Surrogate-model predictions

{"compound": "PbFCl-type NdOCl (001) on a cubic Cu3TaSe4 (100) substrate", "method": "estimated r²SCAN+rVV10", "work of separation W_sep [J/m^2]": 0.53}